Machine-learning estimates

Calculations on Sr5Ca7 (Pmm2) with ML-r²SCAN yield a root-mean-square Fermi velocity of 3.35 ×10⁵ m/s. With ML-r2SCAN+rVV10, we obtain for ZnTiMoN3 (R3m) a N(E_F) of 0.270 per eV per atom. Calculations on Cu₄ScCa₂As₃ (Cmc2₁) with ML-r²SCAN yield a longitudinal acoustic velocity of 5.07 km s⁻¹. With ML-r2SCAN and r2SCAN+rVV10, we obtain for NaLaTe2Rh2S3 (P63mc) a R (below E_g) of 0.299.